Machine-learning estimates, not calculations

According to ML-r²SCAN+rVV10, V2GaC (0001) deposited on SrSn (001) has an interface separation energy of 2.1 J/m2.
According to ML-r²SCAN+rVV10, ScSe (100) deposited on Hf3Te2 (001) has an interface separation energy of 0.61 J/m2.